# Output of a DFT surrogate for possibly hypothetical materials (not first-principles results)

Crystal & Space group & Method & K$_{0}$ [GPa] \\
\hline
Lu2Sc2BN5 & Ama2 & ML-DFT-r2SCAN & 186 \\
SrSnO$_{4}$H$_{2}$ & C2/m & ML-r2SCAN+rVV10 & 81 \\